According to ML-r2SCAN, from the Fermi surface, orthorhombic CoGe3Sc (space group No. 65) has a mean plasma frequency of 3.53 eV.
At the ML-r2SCAN+rVV10 level, delta-aluminum oxide hydroxide (010) (space group No. 31) shows an ionization energy of 5.41 eV.
According to ML-r²SCAN, amorphous Ni56Si31Co13 (remark: a learned potential made the glass) has a density of 7.49 g/cm³.
According to ML-HSE06 + spin-orbit coupling, the junction between In0.8125Ga0.1875As0.4375P0.5625 and Zn0.6875Cd0.3125S0.125Se0.625Te0.25, strained to InP (001) (remark: this method failed a lab check) has a hole barrier from the first layer into the second of 0.29 eV.
According to ML-r2SCAN+rVV10 with HSE06 band edges, α-Ta(100) on a cubic calcium sulfide (100) substrate (remark: this method failed a lab check) has an electron barrier of 0.24 eV.
According to ML-r2SCAN+rVV10 with HSE06 band edges, Pm-3n W(100) on I4/mmm Bi2O2Se(103), fit 2 (remark: this method failed a lab check) has an electron barrier of -0.46 eV.
According to ML-r2SCAN+rVV10 with HSE06 band edges, α-Bi2Ti4O11(201) covered by half-Heusler DyNiSb(110) (remark: 4f levels left out) has a valence offset (film less substrate) of 3.09 eV.
At the ML-r2SCAN+rVV10 with HSE06 band edges level, α-CdP2(100) covered by orthorhombic Ba5Sb4(001) shows a valence offset (film less substrate) of 0.86 eV.
At the ML-r²SCAN level, hexagonal Au4BaCa (space group No. 191) shows a plasma frequency of 4.58 eV.
According to ML-r2SCAN+U and HSE06, rhombohedral LaNaSe2 (space group No. 166) has an electronic permittivity of 5.21.
At the ML-r2SCAN+rVV10 level, monoclinic sodium titanium disulfide (001) (space group No. 11) shows a work function of 1.81 eV.
At the ML-HSE06 + spin-orbit coupling level, the junction between Cd0.4375Mg0.5625S0.4375Te0.5625 and MgSe0.375Te0.625, strained to ZnTe (001) (remark: this method failed a lab check) shows an electron barrier from the first layer into the second of 0.62 eV.
According to ML-r²SCAN, orthorhombic LaOZr3 (132) (space group No. 63) has a work function of 3.19 eV.
At the ML model of the study of adsorption in HSE06+D4 (starting from r2SCAN's structures) level, the (111) surface of Ni3CoB3 (space group Cmcm) shows an adsorption energy of O by HSE06+D4 of -0.75 eV.
At the ML-r²SCAN level, glassy Fe63Al37 (remark: a learned potential made the glass; the modulus is about 15% above a fully relaxed glass's) shows a Young's modulus of 137 GPa.
At the ML-r2SCAN+rVV10 with HSE06 band edges level, sulvanite-type copper vanadium selenide (110) covered by rock-salt lithium fluoride (100) shows a valence offset (film less substrate) of -5.15 eV.
According to ML-r2SCAN+rVV10, orthorhombic nickel germanide (011) on monoclinic vanadium pentoxide (001) (remark: this method failed a lab check) has a work of separation of 1.04 J/m².
According to ML-r²SCAN, orthorhombic Ga2P3Rh6Zn (space group No. 63) has a formation energy of -0.64 eV per atom.
At the ML model of the study of adsorption in HSE06 (starting from r2SCAN's structures) level, tetragonal Au3InPd5Ru (115) (space group No. 123) shows an adsorption energy of H by HSE06 of -0.68 eV.
According to ML-r²SCAN, hexagonal Li6Te4Zn (10-10) (space group No. 186) has an ionization energy of 4.79 eV.
According to ML-r²SCAN, tetragonal Be2GeO7Sm2 (space group No. 113) has a static dielectric constant of 11.3.
At the ML-r2SCAN+rVV10 level, Si0.7Bi0.24B0.06O1.19N0.44 glass (remark: a learned potential made the glass) shows a Young's modulus of 82 GPa.
According to ML-r2SCAN+rVV10, benitoite-type BaTiSi3O9(0001) on rhombohedral silver indium oxide (01-12) (remark: this method failed a lab check) has a work of separation of 1.51 J/m².
According to ML-r2SCAN+D3, amorphous As23Ge27S50 (remark: a learned potential made the glass) has a formation energy of -0.15 eV/atom.